{"compound": "silver gallium sulfide", "space_group": "I-42d", "system": "substitutional Fe on the Ga site, at the allowed chemical potentials that minimize its formation energy", "method": "ML-r2SCAN with HSE06 band edges", "remark": "further charges may be stable", "formation energy with the Fermi level at midgap [eV]": 0.2}
{"compound": "Mg3WN4 (magnesium tungsten nitride)", "space_group": "Pmn2_1", "system": "substitutional P on the N site, at the allowed chemical potentials that minimize its formation energy", "method": "ML-r2SCAN with HSE06 band edges", "remark": "further charges may be stable", "formation energy with the Fermi level at midgap [eV]": 2.5}
{"compound": "Ca3In2P4 (calcium indium phosphide)", "space_group": "C2/c", "system": "antisite In on the Ca sublattice, at the allowed chemical potentials that minimize its formation energy", "method": "ML-r2SCAN with HSE06 band edges", "remark": "further charges may be stable", "formation energy with the Fermi level at midgap [eV]": 1.2}
{"compound": "LaPS4", "space_group": "I4_1/acd", "system": "substitutional Dy on the La site, at the allowed chemical potentials that minimize its formation energy", "method": "ML-r2SCAN+rVV10 with HSE06 band edges", "remark": "further charges may be stable", "formation energy with the Fermi level at midgap [eV]": 0.2}
{"compound": "LiAlGeSe3", "space_group": "P21/m", "system": "Li vacancy, in the growth that favours it most", "method": "ML-r2SCAN with HSE06 band edges", "remark": "further charges may be stable", "formation energy with the Fermi level at midgap [eV]": -0.3}
{"compound": "NaCuZnTe2 (sodium copper zinc telluride)", "space_group": "P3m1", "system": "interstitial H", "method": "an ML model of the study of a defect (r2SCAN, against HSE06's band edges)", "remark": "further charges may be stable", "formation energy of the defect with the Fermi level at mid-gap, under growth conditions that favour it [eV]": 1.3}
{"compound": "Y2Mo4O15 (yttrium molybdenum oxide)", "space_group": "P2_1/c", "system": "substitutional N on the O site, at the allowed chemical potentials that minimize its formation energy", "method": "ML-r2SCAN with HSE06 band edges", "remark": "further charges may be stable", "formation energy with the Fermi level at midgap [eV]": 4.0}
{"compound": "BaAl4S7 (barium aluminum sulfide)", "space_group": "Pmn2_1", "system": "substitutional Zr on the Ba site, at the allowed chemical potentials that minimize its formation energy", "method": "ML-r2SCAN with HSE06 band edges", "remark": "further charges may be stable", "formation energy with the Fermi level at midgap [eV]": 1.8}
{"compound": "aluminum nitride", "space_group": "P6_3mc", "system": "substitutional B on the Al site, at the allowed chemical potentials that minimize its formation energy", "method": "ML-r2SCAN with HSE06 band edges", "remark": "further charges may be stable", "formation energy with the Fermi level at midgap [eV]": 2.1}
{"compound": "SrCaMgTeO6", "space_group": "Pc", "system": "interstitial Ca, in the growth that favours it most", "method": "ML-r2SCAN with HSE06 band edges", "remark": "further charges may be stable", "formation energy with the Fermi level at midgap [eV]": 4.7}
{"compound": "zirconia", "space_group": "P2_1/c", "system": "substitutional Nb on the Zr site, at the allowed chemical potentials that minimize its formation energy", "method": "ML-r2SCAN with HSE06 band edges", "remark": "further charges may be stable", "formation energy with the Fermi level at midgap [eV]": -0.3}
{"compound": "Sc2Se3", "space_group": "C2/m", "system": "Al on Sc's site, in the growth that favours it most", "method": "ML-r2SCAN with HSE06 band edges", "remark": "further charges may be stable", "formation energy with the Fermi level at midgap [eV]": 0.4}
{"compound": "Mg2BO3F", "space_group": "Pnma", "system": "substitutional Hf on the F site, at the allowed chemical potentials that minimize its formation energy", "method": "ML-r2SCAN with HSE06 band edges", "remark": "further charges may be stable", "formation energy with the Fermi level at midgap [eV]": 4.1}
{"compound": "palladium sulfide", "space_group": "P4_2/m", "system": "substitutional N on the S site, at the allowed chemical potentials that minimize its formation energy", "method": "ML-r2SCAN with HSE06 band edges", "remark": "further charges may be stable", "formation energy with the Fermi level at midgap [eV]": 3.6}
{"compound": "calcium nitride fluoride", "space_group": "Fd-3m", "system": "native Ca interstitial, at the allowed chemical potentials that minimize its formation energy", "method": "ML-r2SCAN with HSE06 band edges", "remark": "further charges may be stable", "formation energy with the Fermi level at midgap [eV]": 3.7}
{"compound": "Ga2AgSbS2", "space_group": "I-4m2", "system": "substitutional Sm on the Ag site, at the allowed chemical potentials that minimize its formation energy", "method": "ML-r2SCAN+rVV10 with HSE06 band edges", "remark": "further charges may be stable", "formation energy with the Fermi level at midgap [eV]": 1.8}